Estimates from a network trained on simulations (not simulated directly).

compound	theory	remark	formation energy [eV/atom]
glassy ZrO₂-Ta₂O₅ (molar ratio 98.5:1.5)	ML-r2SCAN+rVV10	a learned potential made the glass	-3.6
glassy Si₀.₇₂La₀.₂₈O₀.₅₄N₀.₈₈	ML-r2SCAN+rVV10	a learned potential made the glass	-2.0
glassy Si₇₉B₁₇W₄	ML-DFT (r2SCAN)	a learned potential made the glass	0.3
melt-quenched amorphous Co₅₂Fe₃₉Ti₉	ML-DFT (r2SCAN)	a learned potential made the glass	0.0